Estimated by a model fitted to DFT

- monoclinic ZrO2, Nb_Zr substitutional defect and S occupying one O site side by side: ML-HSE06 binding energy (positive if they attract) (Nb_Zr(+1) + S_O(+6) → Nb_Zr–S_O(+7)) -0.82 eV
- Hf0.5Zr0.5O2 in hafnia's polar orthorhombic form, with Hf and Zr in alternate (001) planes, nearest-neighbour pair of O at a site normally held by Zr and substitutional Mg on the Hf site: ML-estimated HSE06 binding energy (Fermi level at the host's own trapped hole's level) 0.16 eV
- wurtzite GaN, Be occupying one Ga site directly beside the Ga interstitial: ML-predicted HSE06 binding energy (positive if they attract) (Be_Ga(-1) + Ga_i(+1) → Be_Ga–Ga_i(0)) 2.3 eV
- 2H-MoS2, 1NN complex of a vacancy on the S sublattice with an interstitial Be atom: ML-HSE06 pair binding energy for a Fermi level at the conduction band's bottom 2.17 eV